## (110) Lu2 S5 Sn1 surface (space group Imm2, no. 44)
ML-r2SCAN+rVV10 results
filled surface-state level above Ev: 0.21 eV

## (113) Ag1 La2 Li1 O4 surface (space group P4/mmm, no. 123)
ML-r2SCAN results
filled surface-state level above Ev: 0.20 eV